crystal & symmetry & case & method & result \\
\hline
BiScTe3 & P2/m & Bi migration by the vacancy mechanism, charge: 3, path: the easiest & ML-HSE06 on a learned potential's paths & migration barrier 1.4 eV \\
LaAs$_2$(010) & P2$_1$/c, #14 & - & ML-DFT (r2SCAN) & ionization potential 3.7 eV \\
Ru/GaN(10$\bar{1}$0) stack & - & - & ML-DFT (r2SCAN) & interface energy 2.9 J/m² \\
RbAtCl$_4$ & I4/mcm, #140 & - & ML-r2SCAN+rVV10 & hole mass 15 m_e \\